Al3Si11C10N4 (P4/nmm) / ML-DFT-r2SCAN / formation energy: -0.6 eV/atom